Neural-network predictions for known or invented materials (not first-principles results):

We ran ML-r²SCAN+rVV10 on a-Hf₀.₅₈La₀.₁₉Zr₀.₁₅Al₀.₀₈O₁.₇₀₂N₀.₁₀₉ (remark: a learned potential made the glass) and found that its Young's modulus is 129 GPa.
When Ba₂ScGaS₅ (Cmc2₁) is calculated with ML-r²SCAN+rVV10, the predicted band gap is 2.08 eV.